Estimated by a model fitted to DFT

## cubic hafnium carbide (100) on a rhombohedral RbLaSe2(10-14) substrate
ML-predicted r²SCAN+rVV10 results
remark: this method failed a lab check: work of separation
ideal work of separation (W_sep): 0.6 J m⁻²

## β-Co(100) on a tetragonal niobium arsenide (001) substrate
ML-predicted r²SCAN+rVV10 results
ideal work of separation (W_sep): 4.7 J m⁻²

## AgMg(110) coating on calcium molybdate (001)
ML-predicted r²SCAN+rVV10 results
remark: this method failed a lab check: a work of adhesion's change between two substrates
separation work: 0.7 J m⁻²

## cubic YZn(110) on a hexagonal technetium(0001) substrate
ML-predicted r²SCAN+rVV10 results
ideal work of separation (W_sep): 3.6 J m⁻²

## α-B6O(10-11) on a tetragonal Ba2TiSi2O8(100) substrate
ML-predicted r²SCAN+rVV10 results
ideal work of separation (W_sep): 1.8 J m⁻²

## body-centered cubic tungsten(100) on a cubic LaMg2(100) substrate
ML-predicted r²SCAN+rVV10 results
ideal work of separation (W_sep): 3.2 J m⁻²

## body-centered cubic niobium(100) on an orthorhombic Ca3SiO(100) substrate
ML-predicted r²SCAN+rVV10 results
remark: this method failed a lab check: work of separation
ideal work of separation (W_sep): 1.4 J m⁻²

## cubic YMg(111) on a tetragonal titanium diantimonide (112) substrate
ML-predicted r²SCAN+rVV10 results
ideal work of separation (W_sep): 2.6 J m⁻²